These calculated values have been blurred a little, so none is exact

| Crystal | Case | Functional | Remark | Binding energy (positive if they attract) (C_O(-2) + C_O(-2) → C_O–C_O(-4)) [eV] |
|---|---|---|---|---|
| polar orthorhombic HfO2 | C substituting for O beside a C atom occupying an O site | approximate HSE06 | a level of C_O–C_O may be missing | -0.66 |